Estimates, from a fitted model

# ML-estimated enthalpy of formation [eV/atom]; ML-estimated Debye temperature [K]; ML-estimated total thermal conductivity [W/mK]; ML-estimated linear thermal expansion coefficient [10⁻⁶/K]; ML-estimated bulk modulus [GPa]
AlCO3 is -2.39, 780, 9, 10, 128
Zn22Ge3 (I41/amd) is -0.03, 300, 42, 24, 77
MgH2Br2O is -1.49, 240, 1.5, 28, 20.9
Mn5.6Rh0.4N5.4 is -0.40, 550, 18, 11, 164
TeBiBr7 is -0.54, 110, 0.43, 30, 12.3
CrLi3O3 is -2.28, 690, 3.8, 17, 103
P8N is -0.03, 350, 10, 9, 33.7
ZrRu3O8 is -1.73, 530, 10, 6.0, 243
Ce0.83La0.17O1.975 is -3.78, 440, 7.1, 11, 191
ZnSc2O4 is -3.33, 600, 9, 8, 173
Cr2Y2Rb4O11 is -2.48, 290, 1.8, 20, 47.7
NaTbF4 is -3.99, 380, 4.1, 17, 78
PtNi2O4 (Cmmm) is -1.04, 430, 9, 9, 186
AgO2 (Fmmm) is 0.08, 300, 15, 12, 78
TlTe2Ag3 is -0.18, 120, 0.24, 25, 36.5
LuAs3H6O6 (C2/m) is -1.29, 270, 2.1, 18, 31.5
CoClO (Pmmn) is -1.01, 280, 6.7, 17, 36.8
Ba0.85Sr0.15GeO3 is -2.63, 350, 1.9, 11, 70
Bi3ErTe3Se3 is -0.61, 170, 0.69, 14, 42.3
TlEu3 is -0.40, 130, 1.3, 28, 19.0
potassium tetrafluoroiodate (KIF4) is -2.00, 180, 0.8, 40, 18.3
Mg24Ce5 (I-43m) is -0.08, 280, 13, 18, 40.3
Hf0.46Zr0.46S is -1.72, 350, 17, 9, 132
Pb2Cr3SmS8 is -1.05, 280, 1.1, 12, 76
AgSn (P63/mmc) is -0.01, 190, 56, 18, 61
LiGaH2CO5 is -1.75, 450, 1.9, 18, 46.1
Ag7Br2 is -0.21, 170, 26, 26, 60
Ru3Pb is 0.29, 250, 16, 10, 207
praseodymium trihydride (PrH3) is -0.60, 390, 4.6, 14, 75
In2Ca3TeO9 is -2.42, 480, 2.9, 10, 147
barium hexafluoropalladate (BaPdF6) is -2.55, 260, 1.4, 19, 46.2
Cu5Te3 (I4/mcm) is -0.14, 210, 9, 16, 70